Li3SbTe4 in I-42m, (001) surface; ML-r²SCAN; surface energy σ: 0.25 J/m^2